Surrogate-model predictions

| Formula | Functional | Remark | Interfacial work of separation [J/m²] |
|---|---|---|---|
| film of cubic Cr(110) on tetragonal CuAlTe2(110) | ML-estimated r2SCAN+rVV10 | this method failed a lab check: work of separation | 2.02 |
| film of tetragonal TaNi2(001) on hexagonal Mg(10-11) | ML-estimated r2SCAN+rVV10 | - | 3.44 |
| I41/a SrWO4(001) on F-43m ZnS(100) | ML-estimated r2SCAN+rVV10 | - | 0.85 |
| film of cubic ScPt3(100) on cubic ZrIr3(111) | ML-estimated r2SCAN+rVV10 | - | 4.2 |
| film of monoclinic Pd5B2(100) on cubic ZrO2(110) | ML-estimated r2SCAN+rVV10 | this method failed a lab check: work of separation | 1.58 |
| P-6m2 LiPd(0001) on P-3m1 Cs2PtC2(10-10) | ML-estimated r2SCAN+rVV10 | this method failed a lab check: work of separation | 0.68 |
| Im-3m Fe(110) on Pa-3 CuS2(110) | ML-estimated r2SCAN+rVV10 | - | 2.91 |
| film of rhombohedral Zr3O(10-11) on tetragonal ZrH2(101) | ML-estimated r2SCAN+rVV10 | - | 2.37 |
| P63/mmc Os(0001) on Fm-3m Tl2PtCl6(111) | ML-estimated r2SCAN+rVV10 | this method failed a lab check: work of separation | 1.1 |
| Fm-3m Co(100) on Pmc21 ScAlN2(100) [wurtzite (11-20)] | ML-estimated r2SCAN+rVV10 | this method failed a lab check: work of separation | 2.45 |
| P213 RhSi(110) on P4/nmm LaOF(100) | ML-estimated r2SCAN+rVV10 | this method failed a lab check: work of separation | 1.1 |
| film of cubic Mo(100) on cubic TmMg(110) | ML-estimated r2SCAN+rVV10 | - | 3.46 |
| film of tetragonal TiSb2(112) on tetragonal TaBO4(100) | ML-estimated r2SCAN+rVV10 | this method failed a lab check: work of separation | 1.51 |
| film of cubic TmIn3(110) on TiSi2(001) (Cmcm) | ML-estimated r2SCAN+rVV10 | - | 1.86 |
| film of cubic Pb(111) on orthorhombic Ti2Se(010) | ML-estimated r2SCAN+rVV10 | - | 1.86 |
| film of orthorhombic Ba3GeO(010) on cubic AlP(100) | ML-estimated r2SCAN+rVV10 | - | 1.86 |
| film of cubic PdSb2(111) on rhombohedral Ba2PCl(01-12) | ML-estimated r2SCAN+rVV10 | this method failed a lab check: work of separation | 1.17 |
| film of hexagonal YCu5(11-21) on tetragonal V3S(100) | ML-estimated r2SCAN+rVV10 | - | 2.97 |
| film of tetragonal BaS3(100) on tetragonal HfO2(001) | ML-estimated r2SCAN+rVV10 | - | 0.66 |
| film of hexagonal ScTe(10-10) on cubic SrF2(111) | ML-estimated r2SCAN+rVV10 | this method failed a lab check: work of separation | 0.37 |
| film of cubic UO3(110) on cubic GaSb(100) | ML-estimated r2SCAN+rVV10 | - | 0.75 |
| film of cubic TiRu(100) on cubic InSb(100) | ML-estimated r2SCAN+rVV10 | this method failed a lab check: work of separation | 3.21 |
| film of orthorhombic IrGe(001) on cubic ZrB12(100) | ML-estimated r2SCAN+rVV10 | - | 3.09 |
| film of tetragonal W5Si3(100) on rhombohedral Mo3Te4(10-11) | ML-estimated r2SCAN+rVV10 | - | 1.78 |